Surrogate-model predictions

* Ca(111) bonded to Ti-terminated PbTiO₃(100) (tetragonal perovskite type): estimated r2SCAN+rVV10 (remark: this method failed a lab check: a work of adhesion's change between two substrates) work of separation 2.34 J m-2
* trigonal Ag₂BaS₂(0001) with a P-Ti₃AlC(111) overlayer: estimated r2SCAN+rVV10 (remark: this method failed a lab check: work of separation) work of separation 1.96 J m-2
* P63/mmc Os(10-10) on R-3 Ba2BiSbO6(01-12): estimated r2SCAN+rVV10 (remark: this method failed a lab check: work of separation) work of separation 1.3 J m-2
* monoclinic LaTaO₄(001) with a TaN(112̄0) [P6̄m2] overlayer: estimated r2SCAN+rVV10 (remark: this method failed a lab check: work of separation) work of separation 1.72 J m-2
* Pm-3m MgPd(111) on Pm-3m VRh3(110): estimated r2SCAN+rVV10 work of separation 3.84 J m-2
* β-Co(111) with a hexagonal NbSi₂(0001) overlayer: estimated r2SCAN+rVV10 work of separation 4.27 J m-2
* Pm-3m PbTiO3(100) on R-3m CdCN2(01-12): estimated r2SCAN+rVV10 work of separation 0.87 J m-2
* Co(0001) bonded to MoC(101̄0) (tungsten carbide type): estimated r2SCAN+rVV10 (remark: this method has passed no lab check, and failed one on pairs that react) work of separation 4.73 J m-2
* rhombohedral ZnTiO₃(101̄4) with a cubic BaZrO₃(110) overlayer: estimated r2SCAN+rVV10 work of separation 1.41 J m-2
* P-3m1 Ag2F(01-11) on Pm-3m HfRu(100): estimated r2SCAN+rVV10 work of separation 3.8 J m-2
* orthorhombic VB(111) with a hexagonal Hf(0001) overlayer: estimated r2SCAN+rVV10 work of separation 4.58 J m-2
* Cu(001) on TiSi(001) (FeB structure): estimated r2SCAN+rVV10 (remark: this method has passed no lab check, and failed one on pairs that react) work of separation 2.92 J m-2
* hexagonal Mg(101̄0) with a cubic Ti₂C(100) overlayer: estimated r2SCAN+rVV10 work of separation 1.86 J m-2
* Im-3m Nb(110) on C2/c Cu6Sn5(001): estimated r2SCAN+rVV10 work of separation 3.04 J m-2
* Pm-3m TbHg(111) on C2/c CaAl4O7(100): estimated r2SCAN+rVV10 (remark: this method failed a lab check: work of separation) work of separation 1.76 J m-2
* zinc-blende BN(110) with a rhombohedral RbLaO₂(0001) overlayer: estimated r2SCAN+rVV10 work of separation 0.46 J m-2
* cubic ScPt₃(100) with a cubic Pd₁₃Te₃(100) overlayer: estimated r2SCAN+rVV10 work of separation 3.5 J m-2
* Pt₃Sn(111) bonded to TaN-terminated TaN(101̄1) (tungsten carbide structure): estimated r2SCAN+rVV10 (remark: this method has passed no lab check, and failed one on pairs that react) work of separation 2.84 J m-2
* B1 LiF(100) with a tetragonal K₂UO₄(001) overlayer: estimated r2SCAN+rVV10 work of separation 0.33 J m-2
* La(111) bonded to Mo-terminated MoB₂(0001) (rhombohedral MoB₂ type): estimated r2SCAN+rVV10 (remark: this method has passed no lab check, and failed one on pairs that react) work of separation 2.99 J m-2
* cubic TiC(100) with a monoclinic Nb₂Se(001) overlayer: estimated r2SCAN+rVV10 work of separation 1.35 J m-2
* cubic HgF₂(110) with a trigonal Ni₂In₃(011̄1) overlayer: estimated r2SCAN+rVV10 (remark: this method failed a lab check: work of separation) work of separation 2.01 J m-2
* Co(0001) bonded to CaO(110) (rock salt type): estimated r2SCAN+rVV10 (remark: this method failed a lab check: a work of adhesion's change between two substrates) work of separation 1.62 J m-2
* cubic YH₂(111) with a γ-Ni(100) overlayer: estimated r2SCAN+rVV10 work of separation 2.73 J m-2
* CrSi2-type NbGe₂(101̄0) with a cubic LaH₂(110) overlayer: estimated r2SCAN+rVV10 work of separation 2.05 J m-2
* I-4 Zr3Te(110) on P6/mmm SrPd5(10-10): estimated r2SCAN+rVV10 work of separation 5.07 J m-2
* trigonal PtSe₂(0001) with an orthorhombic TiGe₂(010) overlayer: estimated r2SCAN+rVV10 work of separation 0.6 J m-2
* Fm-3m Rh2P(110) on R-3m PtTe(0001): estimated r2SCAN+rVV10 work of separation 1.47 J m-2
* I-42d AgInTe2(110) on P42/mnm MgF2(100): estimated r2SCAN+rVV10 work of separation 0.33 J m-2
* zinc-blende BN(110) with a NaCl-type LiI(110) overlayer: estimated r2SCAN+rVV10 work of separation 0.37 J m-2
* tetragonal BaWO₄(101) with a trigonal Sc₂C(0001) overlayer: estimated r2SCAN+rVV10 (remark: this method failed a lab check: work of separation) work of separation 1.17 J m-2
* F-43m ScNiSb(110) on Fm-3m CaF2(110): estimated r2SCAN+rVV10 work of separation 0.81 J m-2